None of the values below was calculated or measured; each is a machine-learned estimate of what the named method would yield. Some random noise has been added.

For the Cu interstitial at the plane of contact between NiGe (MnP type) and Si(110) (remark: an idealized interface), estimated r2SCAN gives the bulk-to-interface transfer energy (dopant energy at the best interface site minus that in the semiconductor) as -1.55 eV.
Based on estimated r2SCAN, the bulk-to-interface transfer energy (dopant energy at the best interface site minus that in the semiconductor) for the Nb/Ge(001) interface with Pd at an interstitial site (remark: an idealized interface) is estimated at -1.6 eV.
If estimated r2SCAN is used for an interstitial W atom at the junction of amorphous ScTaO4 and SiGe(001) (remark: an idealized interface; a learned potential made the glass), the resulting segregation energy (dopant energy at the best interface site minus that inside the semiconductor) is 0.4 eV.
Next is the Hf_i defect where RhSb meets Si(001) (remark: an idealized interface), where estimated r2SCAN puts the interface segregation energy (lowest-energy interface site minus semiconductor bulk site) at about -3.18 eV.
Density functional theory with estimated r2SCAN puts the segregation energy (best interface site versus semiconductor bulk, negative values favour pile-up) for Sb on a host lattice site at the interface of Ag on SiGe(001) (remark: an idealized interface) at -1.5 eV.
For Zn substituting for Si at the boundary between Si(001) and a film of ScNiGa2 (remark: an idealized interface), the segregation energy (dopant energy at the best interface site minus that inside the semiconductor) expected from estimated r2SCAN is -1.90 eV.
As for one Sb atom in place of a host Ge atom at the interface of Lu5Si3 on Ge(001) (remark: an idealized interface), the segregation energy (negative when the best interface site is more stable than a site inside the semiconductor) with estimated r2SCAN comes out at about -1.1 eV.
The estimated r2SCAN prediction for the segregation energy (final minus initial energy as the dopant leaves the semiconductor interior for the best interface site) of the Mo3Ge/Si(001) heterointerface hosting substitutional Zn on the Si site (remark: an idealized interface) is -1.6 eV.
For reference, the estimated r2SCAN best-site segregation energy for one In atom in place of a host Ge atom at the buried interface of Eu-covered Ge(001) (remark: an idealized interface) is about -0.4 eV.
According to estimated r2SCAN, the best-site segregation energy (interface minus semiconductor interior) for Ge substituting for Si at the interface that Si(111) forms with Mg2La (remark: an idealized interface) equals -0.4 eV.
